Neural-network predictions for possibly hypothetical materials (not first-principles results):

We ran ML-r²SCAN on an isolated Al solute atom in Zr (Pm-3n) and found that its solution enthalpy referenced to the pure solute element is -0.9 eV.

When an isolated Fe solute atom in Mn (P63/mmc) is calculated with ML-r²SCAN, the solution enthalpy referenced to the pure solute element is 0.0 eV.